Estimated by a model fitted to DFT

{"formula": "monoclinic MoO2(100) on top of hexagonal ZrB2(11-20)", "xc": "ML-predicted r2SCAN+rVV10", "work of separation [J/m²]": 2.19}
{"formula": "CrSi2-type NbGe2(10-11) on top of hexagonal TaSi2(10-11)", "xc": "ML-predicted r2SCAN+rVV10", "work of separation [J/m²]": 3.72}
{"formula": "P6/mmm ThIr5(0001) on Fm-3m Al(100)", "xc": "ML-predicted r2SCAN+rVV10", "work of separation [J/m²]": 5.52}
{"formula": "P-3m1 Ta2C(01-11) on I4/mcm Nb5Ge3(211)", "xc": "ML-predicted r2SCAN+rVV10", "work of separation [J/m²]": 3.52}
{"formula": "tetragonal Mo2B(001) on top of 413 MAX phase AlTi4N3(0001)", "xc": "ML-predicted r2SCAN+rVV10", "work of separation [J/m²]": 5.32}
{"formula": "face-centered cubic Pt(110) on top of cubic BaO(100)", "xc": "ML-predicted r2SCAN+rVV10", "remark": "this method failed a lab check: work of separation", "work of separation [J/m²]": 1.92}
{"formula": "Zn(0001) on PdSi(111) (MnP structure)", "xc": "ML-predicted r2SCAN+rVV10", "remark": "this method has passed no lab check, and failed one on pairs that react", "work of separation [J/m²]": 1.64}
{"formula": "L12 ScRh3(111) on top of orthorhombic SiS2(100)", "xc": "ML-predicted r2SCAN+rVV10", "remark": "this method failed a lab check: work of separation", "work of separation [J/m²]": 2.18}
{"formula": "antifluorite Rh2P(110) on top of cubic ZrRu(111)", "xc": "ML-predicted r2SCAN+rVV10", "work of separation [J/m²]": 3.98}
{"formula": "cubic LaRu2(110) on top of rhombohedral B6As(10-11)", "xc": "ML-predicted r2SCAN+rVV10", "remark": "this method failed a lab check: work of separation", "work of separation [J/m²]": 3.87}
{"formula": "Au(111) on Ti-ended Ti3SiC2(0001) (312 MAX structure)", "xc": "ML-predicted r2SCAN+rVV10", "remark": "this method has passed no lab check, and failed one on pairs that react", "work of separation [J/m²]": 4.58}
{"formula": "tetragonal InGaAs2(112) [zincblende (110)] on top of tetragonal Cu2CdSnS4(001)", "xc": "ML-predicted r2SCAN+rVV10", "work of separation [J/m²]": 0.42}
{"formula": "cubic AuZn(111) on top of cubic HfW2(100)", "xc": "ML-predicted r2SCAN+rVV10", "work of separation [J/m²]": 3.96}
{"formula": "cubic SrSe(100) on top of trigonal CaMg2Bi2(10-11)", "xc": "ML-predicted r2SCAN+rVV10", "work of separation [J/m²]": 0.64}
{"formula": "RuAl(110) on HfC(110) (rock salt structure)", "xc": "ML-predicted r2SCAN+rVV10", "remark": "this method has passed no lab check, and failed one on pairs that react", "work of separation [J/m²]": 4.37}
{"formula": "Fm-3m NaBr(100) on Fd-3m Ge(110)", "xc": "ML-predicted r2SCAN+rVV10", "work of separation [J/m²]": 0.21}